Machine-learning estimates, not calculations

{"formula": "low quartz (silica)", "case": "Zn_Si-Liᵢ", "xc": "ML-estimated DFT-HSE06", "binding energy (Zn_Si⁻ + Liᵢ⁺ ⇌ (Zn_Si–Liᵢ)⁰, positive if bound) [eV]": 1.72}
{"formula": "B4 zinc oxide", "case": "Ga_O-Si_O", "xc": "ML-predicted DFT-HSE06", "binding energy (Ga_O⁻ + Si_O⁰ ⇌ (Ga_O–Si_O)⁻, positive if bound) [eV]": 0.93}